| Compound | Space group | Method | Result |
|---|---|---|---|
| orthorhombic CaCrTi(PO₄)₃ | No. 38 | ML-r2SCAN+U | hole mass (along c) 12.3 m_e |
| orthorhombic Ca₃Au₂Zn₉ | No. 71 | ML-r2SCAN meta-GGA | least unscreened plasma energy over polarisations 4.19 eV |